README: all listed values are machine-learned estimates of what the stated method would give and should not be cited as calculations or measurements. Some random noise has been added.

According to surrogate HSE06, the pairing energy (isolated neutral defects minus neutral pair, positive if bound) for Co at an interstitial site next to Co at an interstitial site in SiGe, ordered as zinc blende (the real alloy is random) equals 0.4 eV.
System: a vacancy with Mo substituting for Ge as its nearest neighbour in Ge; functional: surrogate HSE06; defect-pair binding energy (all species neutral, positive for attraction): 1.54 eV.
If you need the work of separation (relaxed, with the impurity staying on whichever surface gives the lower energy) for the Pd(111)/rutile-type RuO2(100) junction incorporating 2.9 O atoms per square nanometre (remark: this method has passed no lab check, and failed one on pairs that react), surrogate r2SCAN+rVV10 gives 1.81 J/m2.
For an adsorbed Zn atom and As substituting for Mo in adjacent positions in the monolayer MoS2 lattice, the pair binding energy (neutral charge states, negative if unbound) expected from surrogate HSE06 is 3.3 eV.
